Estimates from a network trained on simulations for real and hypothetical materials (not calculations)

C16H14Br2N2O2 (space group P-1) by ML-r2SCAN+rVV10 => distance to the next conduction band 0.16 eV
monoclinic KTlHgGeTe4 (space group P21) by ML-r2SCAN+rVV10 => distance to the next conduction band 0.40 eV
monoclinic CaB2C2 (space group Pm) by ML-DFT-r2SCAN => distance to the next conduction band 1.42 eV
tetragonal Na4US5 (space group I4/m) by ML-DFT-r2SCAN => distance to the next conduction band 0.09 eV
BaNiBe2F8 (space group C2/m) by ML-DFT-r2SCAN => distance to the next conduction band 0.13 eV
Na2Zn2O3 (space group P21/c) by ML-DFT-r2SCAN => distance to the next conduction band 3.17 eV
trigonal NaPrGeTeS2 (space group P3m1) by ML-r2SCAN+rVV10 => distance to the next conduction band 0.93 eV
monoclinic Tl2CeAg2S4 (space group C2/m) by ML-r2SCAN+rVV10 => distance to the next conduction band 0.03 eV
rhombohedral Tl2SnTe3O12 (space group R-3m) by ML-DFT-r2SCAN => distance to the next conduction band 2.93 eV
trigonal AlCaO3 (space group P-31m) by ML-DFT-r2SCAN => distance to the next conduction band 0.41 eV
triclinic K4(H3AsO4)(HSeO4)2(SeO4) (space group P-1) by ML-DFT-r2SCAN => distance to the next conduction band 0.73 eV
tetragonal BaCdAsH (space group P4/nmm) by ML-r2SCAN+rVV10 => distance to the next conduction band 0.35 eV
rhombohedral Y2Mg2ZrAl2CrO12 (space group R3) by ML-DFT-r2SCAN => distance to the next conduction band 2.64 eV
LiI (space group Cmcm) by ML-r2SCAN+rVV10 => distance to the next conduction band 0.45 eV
orthorhombic RbAg2VS4 (space group Ama2) by ML-r2SCAN+rVV10 => distance to the next conduction band 0.00 eV
orthorhombic Tl2YNpO8 (space group Cmmm) by ML-DFT-r2SCAN => distance to the next conduction band 0.33 eV